A fitted model's guesses for real and hypothetical materials:

ML-r2SCAN+rVV10 with HSE06 band edges run on α-In2Se3 monolayer (octahedral In down) in contact with TiC(100) (remark: this method failed a lab check) finished: electron barrier = -0.37 eV
ML-r2SCAN+rVV10 with HSE06 band edges run on monolayer MoSe2 on ZrSiS (remark: this method failed a lab check) finished: electron barrier = 1.06 eV